Values estimated by a neural network for real and hypothetical materials.

Ga2SnO3 (gallium tin oxide) (#4), (001) facet by ML-r2SCAN+rVV10 → WF 4.27 eV
ZrCd intermetallic (#221), (111) facet by ML-r²SCAN → WF 3.76 eV
CoCu2Ga7 (P4/mnc), (111) surface by ML-r²SCAN → WF 4.31 eV
Ru3AlSi2 (I-43m), (100) surface by ML-r²SCAN → WF 4.51 eV
Sm2GeP(111) surface (#63) by ML-r²SCAN → WF 3.44 eV
A15 Mo3Ir(100) surface by ML-r²SCAN → WF 4.49 eV
Hg27BiS26 (mercury bismuth sulfide) (#216), (311) facet by ML-r²SCAN → WF 5.17 eV
BaMnP (barium manganese phosphide) (#129), (100) facet by ML-r2SCAN+rVV10 → WF 2.67 eV